Wherever a method is named below, the value is a machine-learned estimate of what it would give, not a calculation or measurement. Some random noise has been added.

Result for a defect pair of a Ni substitutional and a Ta interstitial (Ni(Si)–Ta(i)) in diamond cubic silicon, surrogate HSE06 hybrid DFT level, E_bind (neutral defects, energy cost of separating the pair): about 2.5 eV.
We report the surrogate r2SCAN meta-GGA work of separation after relaxation for the TiN(001)/NiSi2(110) interface with a sheet density of 6.1e14 N atoms per cm² (remark: not checked against measurements) as 1.1 J m⁻².
Our surrogate HSE06 hybrid DFT estimate of the pairing energy for neutral defects (positive if bound) for the Re_Al-Cu_i associate in B3 AlAs is 0.5 eV.
The E_bind (neutral pair from neutral constituents, energy released on pairing) for Y on the Ge site complexed with interstitial Pt (Y_Ge–Ptᵢ) in zinc blende SiGe (an ordered alloy), according to surrogate HSE06 hybrid DFT, is about 3.2 eV.
Within surrogate r2SCAN meta-GGA, the separation energy per unit area (after relaxation, impurity kept on the side that minimizes the energy) for the Mg(0001)/YSi(010) interface after the addition of an amount of C equivalent to 1.18 ML (remark: not checked against measurements) comes to 1.2 J m⁻².
According to surrogate HSE06 hybrid DFT, the association energy for neutral pair from neutral constituents (positive if bound) for the P–Zr complex (P$_{\mathrm{Si}}$–Zr$_{\mathrm{Ge}}$) in zinc-blende Si$_{0.5}$Ge$_{0.5}$ (F-43m, cubic, an ordered alloy) equals about 1.4 eV.
With exchange and correlation described by surrogate HSE06 hybrid DFT, the complex binding energy for neutral defects (positive means attraction) for Pd on B's site next to interstitial O in BN (F-43m) is 2.1 eV.
Turning to In(101)/Sr-terminated SrMoO3(001) with 6.4e14 H atoms per square centimetre between film and substrate (remark: this method has passed no lab check, and failed one on pairs that react), the surrogate r2SCAN+rVV10 relaxed adhesion energy (work per area to split the interface, minimized over which surface keeps the impurity) amounts to about 0.9 J m⁻².
